Output of a DFT surrogate for known or invented materials:

ML-r2SCAN with hybrid band edges gives 4H-SiC covered by a-Ge₀.₆Be₀.₄O₁.₆ (remark: a learned potential made the glass; this method failed a lab check) a ΔEc (insulator minus the semiconductor) of 0.35 eV.
ML-r2SCAN with hybrid band edges gives Si covered by a-Nd₂Cu₂O₅ (remark: a learned potential made the glass; this method failed a lab check; 4f levels left out) a ΔEc (insulator minus the semiconductor) of 1.01 eV.
ML-r2SCAN with hybrid band edges predicts that InGaAs₂ covered by a-Tb₀.₇P₀.₃O₁.₁N₀.₄₇ (remark: a learned potential made the glass; this method failed a lab check; 4f levels left out) has a ΔEc (insulator minus the semiconductor) of 2.89 eV.
ML-r2SCAN with hybrid band edges gives 3C-SiC covered by a-Mg₀.₆Hf₀.₄O₁.₄ (remark: a learned potential made the glass; this method failed a lab check) a ΔEc (insulator minus the semiconductor) of 2.78 eV.
ML-r2SCAN with hybrid band edges predicts that GaN covered by a-Al₀.₅Ga₀.₅O₁.₀₉N₀.₂₇ (remark: a learned potential made the glass; this method failed a lab check) has a ΔEc (insulator minus the semiconductor) of 1.09 eV.
ML-r2SCAN with hybrid band edges gives 4H-SiC covered by a-Zn₀.₈La₀.₂O₁.₁ (remark: a learned potential made the glass; this method failed a lab check) a ΔEc (insulator minus the semiconductor) of -1.41 eV.
ML-r2SCAN with hybrid band edges predicts that Ge covered by a-Y₀.₆Er₀.₄O₁.₅ (remark: a learned potential made the glass; this method failed a lab check; 4f levels left out) has a ΔEc (insulator minus the semiconductor) of 2.52 eV.
ML-r2SCAN with hybrid band edges predicts that amorphous DyTaO4 on InGaSb2 (remark: a learned potential made the glass; this method failed a lab check; 4f levels left out) has a ΔEc (insulator minus the semiconductor) of 2.56 eV.
ML-r2SCAN with hybrid band edges predicts that GaN covered by a-Al₀.₇Dy₀.₃O₁.₅ (remark: a learned potential made the glass; this method failed a lab check; 4f levels left out) has a ΔEc (insulator minus the semiconductor) of 2.16 eV.
ML-r2SCAN with hybrid band edges gives GaN covered by a-Al₀.₈Ho₀.₂O₁.₂₉N₀.₁₄ (remark: a learned potential made the glass; this method failed a lab check; 4f levels left out) a ΔEc (insulator minus the semiconductor) of 2.12 eV.
ML-r2SCAN with hybrid band edges predicts that InGaAs₂ covered by a-P₀.₇In₀.₃O₂.₂ (remark: a learned potential made the glass; this method failed a lab check) has a ΔEc (insulator minus the semiconductor) of 3.12 eV.
ML-r2SCAN with hybrid band edges predicts that amorphous Si0.9Mg0.1O1.9 on SiGe3 (remark: a learned potential made the glass; this method failed a lab check) has a ΔEc (insulator minus the semiconductor) of 3.80 eV.
ML-r2SCAN with hybrid band edges predicts that 4H-SiC covered by a-Ta₀.₇Nd₀.₃O₂.₂ (remark: a learned potential made the glass; this method failed a lab check; 4f levels left out) has a ΔEc (insulator minus the semiconductor) of 0.35 eV.
ML-r2SCAN with hybrid band edges gives ML MoS₂ covered by a-BaCaO₂ (remark: a learned potential made the glass; this method failed a lab check) a ΔEc (insulator minus the semiconductor) of 2.91 eV.
ML-r2SCAN with hybrid band edges gives ML WS₂ covered by a-Be₀.₇Hf₀.₃O₁.₃ (remark: a learned potential made the glass; this method failed a lab check) a ΔEc (insulator minus the semiconductor) of 2.70 eV.
ML-r2SCAN with hybrid band edges gives InP covered by a-Ta₀.₉Ti₀.₁O₂.₄₅ (remark: a learned potential made the glass; this method failed a lab check) a ΔEc (insulator minus the semiconductor) of 1.76 eV.
ML-r2SCAN with hybrid band edges gives ML MoSe₂ covered by a-TiO₂ (remark: a learned potential made the glass; this method failed a lab check) a ΔEc (insulator minus the semiconductor) of -0.04 eV.
ML-r2SCAN with hybrid band edges gives GaN covered by a-Hf₀.₇Pb₀.₃O₁.₇₁N₀.₁₉ (remark: a learned potential made the glass; this method failed a lab check) a ΔEc (insulator minus the semiconductor) of 1.01 eV.
ML-r2SCAN with hybrid band edges predicts that 4H-SiC covered by a-Ba₀.₇In₀.₃O₁.₁₅ (remark: a learned potential made the glass; this method failed a lab check) has a ΔEc (insulator minus the semiconductor) of -0.79 eV.
ML-r2SCAN with hybrid band edges predicts that ML MoS₂ covered by a-Hf₂La₂O₇ (remark: a learned potential made the glass; this method failed a lab check) has a ΔEc (insulator minus the semiconductor) of 3.43 eV.
ML-r2SCAN with hybrid band edges gives 4H-SiC covered by a-Ta₀.₈Ti₀.₂O₁.₄₆N₀.₆₃ (remark: a learned potential made the glass; this method failed a lab check) a ΔEc (insulator minus the semiconductor) of -0.40 eV.
ML-r2SCAN with hybrid band edges gives GaN covered by a-La₀.₈Ti₀.₂O₁.₆ (remark: a learned potential made the glass; this method failed a lab check) a ΔEc (insulator minus the semiconductor) of 1.81 eV.
ML-r2SCAN with hybrid band edges gives Ge covered by a-Ge₂Sc₂O₇ (remark: a learned potential made the glass; this method failed a lab check) a ΔEc (insulator minus the semiconductor) of 2.03 eV.
ML-r2SCAN with hybrid band edges predicts that Ge covered by a-Ga₂Zr₂O₇ (remark: a learned potential made the glass; this method failed a lab check) has a ΔEc (insulator minus the semiconductor) of 1.80 eV.
ML-r2SCAN with hybrid band edges gives InSb covered by a-Sn₀.₉Ga₀.₁O₁.₉₅ (remark: a learned potential made the glass; this method failed a lab check) a ΔEc (insulator minus the semiconductor) of 0.03 eV.
ML-r2SCAN with hybrid band edges gives 4H-SiC covered by a-SmTaO₄ (remark: a learned potential made the glass; this method failed a lab check; 4f levels left out) a ΔEc (insulator minus the semiconductor) of 0.28 eV.
ML-r2SCAN with hybrid band edges gives Ge covered by a-Y₀.₆Dy₀.₄O₁.₂₉N₀.₁₄ (remark: a learned potential made the glass; this method failed a lab check; 4f levels left out) a ΔEc (insulator minus the semiconductor) of 2.19 eV.
ML-r2SCAN with hybrid band edges predicts that ML WS₂ covered by a-Y₀.₉Ti₀.₁O₁.₅₅ (remark: a learned potential made the glass; this method failed a lab check) has a ΔEc (insulator minus the semiconductor) of 3.06 eV.
ML-r2SCAN with hybrid band edges predicts that ML WSe₂ covered by a-Sn₀.₉Si₀.₁O₂ (remark: a learned potential made the glass; this method failed a lab check) has a ΔEc (insulator minus the semiconductor) of -1.85 eV.
ML-r2SCAN with hybrid band edges predicts that Ge covered by a-P₂O₅ (remark: a learned potential made the glass; this method failed a lab check) has a ΔEc (insulator minus the semiconductor) of 4.52 eV.
ML-r2SCAN with hybrid band edges gives amorphous Mg2Y2O5 on GaAs (remark: a learned potential made the glass; this method failed a lab check) a ΔEc (insulator minus the semiconductor) of 1.73 eV.
ML-r2SCAN with hybrid band edges predicts that InAs covered by a-Sc₀.₇Y₀.₃O₀.₉₁N₀.₃₉ (remark: a learned potential made the glass; this method failed a lab check) has a ΔEc (insulator minus the semiconductor) of 2.70 eV.